## SnPSeTeF [C2/m, No. 12]
ML-HSE06+D3 results
remark: without LO-TO splitting
ω_max(Γ): 522 1/cm

## C₇F₁₂Li₂O₁₁S(010) slab [P1̄, No. 2], from the bulk band edges
ML-r2SCAN+rVV10 results
ionization potential (IP): 8.1 eV